Rough figures, taken from calculations and perturbed at random.

Property: migration energy in the (0 0 1) plane; system: Hf migration by the interstitial mechanism in AlN (P63mc, wurtzite, charge +2); approximate DFT-r2SCAN value: about 2.53 eV.
Here the ε(4+/2+) − Ev for the vacancy–vacancy complex (v_Te–v_Te) in zinc-blende cadmium telluride is given by approximate DFT-r2SCAN as about 0.1 eV.
According to approximate HSE06 + SOC, the change in n-type Schottky barrier height for As for Si in plane 4 (site 4, with 4 Si as neighbours) at a contact of amorphous Ti0.50Si0.50 on Si, sample 26 equals -0.5 eV.
For Mg in place of Al or Ga at the interface of Al0.25Ga0.75N on GaN(0001) (2.85×10¹⁴ per cm²), the approximate DFT-r2SCAN energy on the Ga site in the first atomic layer of GaN relative to the main interface site is about 0.0 eV.
With approximate DFT-r2SCAN, the Em (3D) for diffusion of interstitial gold in diamond-cubic carbon (Fd3̄m, q = +1) is about 5.2 eV.
We consider Be on Ga's site next to Cd on Ga's site in wurtzite GaN (P63mc) (remark: the host may rearrange around Be_Ga–Cd_Ga(+1)), for which the approximate DFT-HSE06 ε(1+/1−) − Ev is about 0.47 eV.
The predicted Ec − ε(1+/1−) for the vacancy–titanium complex (v_O–Ti_Hf) in polar orthorhombic hafnium oxide (Pca2₁), using approximate DFT-HSE06, is about 1.98 eV.
The approximate DFT-HSE06 value of the complex binding energy (positive means attraction) for neutral defects for the titanium–silicon complex (Ti_Al–Si_Al) in corundum (alumina) is about 2.0 eV.
Based on approximate DFT-r2SCAN, the segregation energy from bulk Si₀.₅Ge₀.₅ for Sb in place of Ge or Si at the interface of Si0.5Ge0.5 on Ge(001) (1.55×10¹⁴ per cm²) (remark: the alloy is an ordered stand-in) is estimated at 0.1 eV.
As for the vacancy–niobium complex (v_O–Nb_Zr) in monoclinic zirconia, the ε(1−/2−) − Ev with approximate DFT-HSE06 comes out at about 5.3 eV.
We report the approximate HSE06 + SOC conduction band step from In₀.₄₃₇₅Al₀.₅Ga₀.₀₆₂₅P to Al₀.₄₃₇₅Ga₀.₅₆₂₅As for In₀.₄₃₇₅Al₀.₅Ga₀.₀₆₂₅P/AlₓGa₁₋ₓAs (x = 0.4375) (substrate: GaAs(110)) as about 0.3 eV.
For the zinc–bismuth complex (Zn_Si–Bi_Si) in diamond cubic silicon (Fd3̄m), approximate DFT-r2SCAN gives the lowest energy found at a separation of 4.52 Å relative to the nearest-neighbor pair (charge state -1) as about 0.8 eV.
Result for S substituting for N at the In₀.₂₅Ga₀.₇₅N/GaN(0001) heterointerface (0.95·10¹⁴ at./cm²), approximate DFT-r2SCAN level, segregation energy from bulk GaN: -0.60 eV.
If you need the conduction band step from LaAlO₃ to CaTiO₃ for LaAlO₃/CaTiO₃ (substrate: CaTiO₃(001)) (remark: this method failed a lab check: barrier for electrons), approximate dielectric-dependent hybrid + SOC gives about -1.56 eV.
Approximate DFT-r2SCAN puts the diffusion activation energy for Au migration by the vacancy mechanism in Mo (Im-3m, bcc, on Mo's site, paired with a vacancy of Mo) at about 3.9 eV.
Going by approximate DFT-r2SCAN, the Em (3D) for Ge migration by the vacancy mechanism in Rh (Fm-3m, fcc, on Rh's site, paired with a vacancy of Rh) should be 1.5 eV.
[approximate DFT-r2SCAN] The migration barrier ΔEm in all three dimensions (upper limit) for W migration by the vacancy mechanism in HfO2 (Pca21, polar orthorhombic, on Hf's site, paired with a vacancy of Hf, charge -2) is 4.3 eV.
